MgSeO<sub>4</sub> (Cmcm, orthorhombic), Cl<sub>O</sub> center
functional: ML-r²SCAN with HSE06 band edges
remark: further charges may be stable
transition level above valence band (0/-1): 3.06 eV

CuNiAsO<sub>4</sub>F (R-3, rhombohedral), vacancy-mediated fluorine self-diffusion, ion charge: -1, path: the easiest
functional: ML-r²SCAN on a learned potential's paths
migration barrier: 0.93 eV

Th<sub>2</sub>Al<sub>3</sub>Si (Fdd2, orthorhombic)
functional: ML-r2SCAN meta-GGA
shear modulus: 60 GPa

Ba<sub>5</sub>Y<sub>2</sub>Cd<sub>2</sub>IrRu<sub>2</sub> (P1, triclinic)
functional: ML-r2SCAN meta-GGA
estimated band gap: 0.00 eV

Al (P6<sub>3</sub>/mmc, hexagonal), dilute solid solution of cobalt
functional: ML-r2SCAN meta-GGA
heat of solution from its element: -0.62 eV

junction between GaP<sub>0.125</sub>As<sub>0.875</sub> and Ga<sub>0.25</sub>In<sub>0.75</sub>As, strained to GaAs (001)
functional: ML-HSE06 + SOC
remark: this method failed a lab check
hole barrier from the first layer into the second: -0.31 eV

cubic CoS<sub>2</sub>(100)/hexagonal BN(0001) Schottky contact
functional: ML-r²SCAN+rVV10 with HSE06 band edges
remark: this method failed a lab check
electron barrier: 3.44 eV

Ba3Ga4Pd7Ru6Pt9 (Amm2)
functional: ML-r2SCAN meta-GGA
phonon-limited resistivity at 300 K: 66 μΩ cm

cubic Pt(100)/orthorhombic TaVO<sub>5</sub>(100) Schottky contact
functional: ML-r²SCAN+rVV10 with HSE06 band edges
remark: this method failed a lab check
electron barrier: 0.19 eV

Ca2Al2Ge2Te (P3m1), Al vacancy
functional: ML-HSE06 hybrid DFT
remark: further charges may be stable
transition level above valence band (0/-1): 0.00 eV

Ba4CaCd3Br4Cl12 (P-1)
functional: ML-r²SCAN+rVV10
mean electron effective mass: 0.49 m_e

TaRh2 (I41/amd)
functional: ML-r2SCAN meta-GGA
shear modulus: 102 GPa

TaFeGa(101) (Pnma, orthorhombic)
functional: ML-r2SCAN meta-GGA
work function: 4.45 eV

Ag2ThI6 (Fdd2)
functional: ML-r²SCAN+rVV10
estimated band gap: 2.47 eV

InGa2Sb3 (P-3)
functional: ML-r²SCAN and r²SCAN+rVV10
static dielectric constant: 17.6

Ra<sub>3</sub>SrPo<sub>4</sub>(010) (Cmmm, orthorhombic)
functional: ML-r2SCAN meta-GGA
surface energy: 0.27 J/m2

Sr<sub>2</sub>MgPdAl<sub>4</sub> (P4/mmm, tetragonal)
functional: ML-r2SCAN meta-GGA
plasma frequency: 4.06 eV

TiCu/H-terminated diamond(110)
functional: ML-r²SCAN with HSE06 band edges
remark: this method failed a lab check
electron barrier: 4.88 eV

DyHf4N6 (C2/m)
functional: ML-r2SCAN meta-GGA
plasma frequency: 3.49 eV

Gd<sub>2</sub>CuTiO<sub>6</sub> (P2<sub>1</sub>/c, monoclinic)
functional: ML-r²SCAN+U
formation energy: -3.10 eV/atom

K/H-terminated diamond(100)
functional: ML-r2SCAN meta-GGA
interface energy: 0.61 J/m²

amorphous Zr93Ti4Hf3 oxide
functional: ML-r²SCAN+rVV10
remark: a learned potential made the glass
Young's modulus: 141 GPa

RbBiO<sub>3</sub> (C2, monoclinic)
functional: ML-r2SCAN meta-GGA
static dielectric constant: 9.3

trigonal BaMg<sub>2</sub>P<sub>2</sub>(10-11)/tetragonal SnO<sub>2</sub>(110) heterojunction
functional: ML-r²SCAN+rVV10 with HSE06 band edges
valence offset (film less substrate): 2.96 eV